Properties predicted by machine learning for possibly hypothetical materials (not calculations):

Compound  Symmetry  Case  Functional  Remark  Result
ZnCrO4  P2/c  interstitial Zn  ML-DD-RSH-CAM  further charges may be stable  transition level above valence band (+1/0) 2.34 eV
amorphous SiO2/HfO2 gate stack with 75% Tb–25% Mg oxide dipole layer  -  -  ML-r2SCAN meta-GGA  a learned potential made the glass; this method failed a lab check; the HfO2 is largely crystalline  threshold shift -0.408 V
Sn5S8  Cm  -  ML-HSE06 hybrid DFT  -  estimated band gap 1.11 eV
InGe2As  R3m  -  ML-r2SCAN meta-GGA  -  shear modulus 37.0 GPa
LaRh2 on a SiGe(110) substrate  -  -  ML-r2SCAN with HSE06 band edges  this method failed a lab check  electron barrier 0.71 eV
ArFrHPd  P4mm  H vacancy  ML-r2SCAN with HSE06 band edges  further charges may be stable  transition level above valence band (+1/0) 0.92 eV
P63/mmc Hf(10-11) on P42/mnm GeO2(100)  -  -  ML-r2SCAN+rVV10 with HSE06 band edges  this method failed a lab check  electron barrier -0.27 eV
CuPtO3  P-1  -  ML-GW (G₀W₀@r2SCAN)  -  estimated band gap 1.54 eV
Pt4Ag9Co2Ho3Sr6  P1  -  ML-r2SCAN+rVV10  4f levels left out  estimated band gap 0.00 eV
Os3Si  Cmcm  -  ML-r2SCAN meta-GGA  -  formation energy -0.01 eV/atom
Li8GeO3N2  I-4m2  -  ML-GW (G₀W₀@r2SCAN)  -  estimated band gap 5.03 eV
WPd4Re5Zn4Hf5  P-4m2  (112) slab  ML-r2SCAN meta-GGA  -  surface energy 2.32 J/m2
amorphous Lu34.1Ta4.2O61.7  -  -  ML-r2SCAN meta-GGA  a learned potential made the glass  static dielectric constant 16.1
RhTi8  C2/m  (310) slab  ML-GGA-PBEsol  -  work function 4.09 eV
amorphous silicon-tellurium-selenium (7 at.% Si, 41 at.% Te and 52 at.% Se)  -  -  ML-r2SCAN+rVV10  a learned potential made the glass  formation energy -0.02 eV/atom
amorphous Si24.2Al11B1.5O55.7N7.6  -  -  ML-r2SCAN+rVV10  a learned potential made the glass  Young's modulus 96 GPa